Estimated by a model fitted to DFT

hexagonal GaN(0001)B with a cubic ZrO2(111) overlayer was studied in ML-predicted r²SCAN+rVV10, where its ideal work of separation (W_sep) equals 2.54 J/m^2.
Within ML-predicted r²SCAN+rVV10, cubic GaN(100) with a rhombohedral CuAlO2(01-12) overlayer is found to have an ideal work of separation (W_sep) of 1.89 J/m^2.
KLaTe2(0001) with a K2PdCl4(100) overlayer was studied in ML-predicted r²SCAN+rVV10, where its ideal work of separation (W_sep) equals 0.61 J/m^2.
Within ML-predicted r²SCAN+rVV10, P-3m1 Nd2O3(0001) on R-3m NiCl2(0001) is found to have an ideal work of separation (W_sep) of 0.33 J/m^2.